Estimated by a model fitted to DFT

wurtzite AlN, Be_Al-Si_N pair | ML-HSE06 | binding energy (attraction positive) for Be_Al(-1) + Si_N(-1) → Be_Al–Si_N(-2) -0.17 eV
α-Al2O3 (space group R-3c), tin on the aluminum site beside chlorine at an oxygen site | ML-predicted HSE06 | complex binding energy for total charge 0 0.99 eV